Compound & Theory & Remark & Valence band step from the second layer to the first layer [eV] \\
\hline
interface of AlP with Zn$_{0.125}$Cd$_{0.8125}$Mg$_{0.0625}$Se grown on InP(001) & ML-HSE06 with spin–orbit coupling & this method failed a lab check & 0.25 \\
interface of AlGaP (Al content 87.5%) with GaP grown on GaP(001) & ML-HSE06 with spin–orbit coupling & this method failed a lab check & -0.52 \\